Ca2MgAs2 in Cmc21 was studied in ML-evGW0, where its estimated band gap equals 2.49 eV.
Within ML-HSE06, K2HgPaCl6 in R3 is found to have an estimated band gap of 3.02 eV.
Within ML-HSE06, Zr3Sc3Al4Fe3O21 in P1 is found to have an estimated band gap of 3.74 eV.
Within ML-HSE06, Zr3O5(O2) in Immm is found to have an estimated band gap of 3.73 eV.
Within ML-HSE06, Rb3GaO3 in P2_1/c is found to have an estimated band gap of 4.04 eV.
IrIn16Ga15Bi32 in Imm2 was studied in ML-HSE06, where its estimated band gap equals 0.00 eV.
Within ML-HSE06, TlAgBi2SnTe3S2 in R3m is found to have an estimated band gap of 0.57 eV.
Within ML-HSE06, NiPd3 in Pmm2 is found to have an estimated band gap of 0.00 eV.
Within ML-G0W0 with spin-orbit coupling, KLiMgS2 in I-4m2 is found to have an estimated band gap of 5.42 eV.
Within ML-HSE06, BeAl2Sb2O7 in R-3 is found to have an estimated band gap of 4.46 eV.
AlSbSiO6 in P42nm was studied in ML-HSE06, where its estimated band gap equals 4.79 eV.
Within ML-HSE06, C11H14F2O in P2_1 is found to have an estimated band gap of 5.37 eV.
Within ML-HSE06, Ti2CSe2 in P-3m1 is found to have an estimated band gap of 0.00 eV.
Within ML-HSE06, SrAs in P-62m is found to have an estimated band gap of 0.60 eV.
PrMo6S8 in P-6m2 was studied in ML-HSE06 (remark: 4f levels left out), where its estimated band gap equals 0.00 eV.
Within ML-HSE06, BaLa3As3S in P4/nmm is found to have an estimated band gap of 0.05 eV.
BaZn2S4 in Fmmm was studied in ML-HSE06+D3, where its estimated band gap equals 2.64 eV.
KSnVTa6 in P312 was studied in ML-HSE06, where its estimated band gap equals 0.00 eV.
Ca2ZnCr6O18 in P21 was studied in ML-HSE06, where its estimated band gap equals 2.68 eV.
Sr2Hf3Al3Ni15Pt4 in I-4m2 was studied in ML-HSE06, where its estimated band gap equals 0.00 eV.
Within ML-HSE06, LuMoN3 in C2/c is found to have an estimated band gap of 2.83 eV.
Within ML-HSE06, Cs2TlCaCl5 in P4/mmm is found to have an estimated band gap of 4.54 eV.
Within ML-HSE06, SnGeS2 in P2_1 is found to have an estimated band gap of 1.63 eV.
Within ML-DD-RSH-CAM with spin-orbit coupling, Li2Ga2Te3Se in C2 is found to have an estimated band gap of 2.78 eV.
Ti7WC8 in P4_332 was studied in ML-HSE06, where its estimated band gap equals 0.00 eV.
Rb3NaMg2F8 in P-3m1 was studied in ML-HSE06, where its estimated band gap equals 8.22 eV.
NaMnH2BAs2O9 in P2_1/c was studied in ML-HSE06, where its estimated band gap equals 4.32 eV.
Within an ML model of an optimally tuned hybrid with spin-orbit coupling, Ga2CuSb2C4O10 in C2 is found to have an estimated band gap of 3.40 eV.
YAsO3 in P6322 was studied in ML-HSE06, where its estimated band gap equals 4.71 eV.
K8AuI3Br4 in R-3m was studied in ML-HSE06, where its estimated band gap equals 4.45 eV.
Ta3Ni11Te2 in I4/mmm was studied in ML-HSE06, where its estimated band gap equals 0.00 eV.
Within ML-HSE06, Ba6Ca3SnP2N2 in P-3m1 is found to have an estimated band gap of 0.06 eV.